formula; space group; functional; shear modulus [GPa]
tetragonal Cu5Pt4; No. 139; ML-r²SCAN; 64
hexagonal dihafnium silicide; No. 194; ML-r²SCAN; 80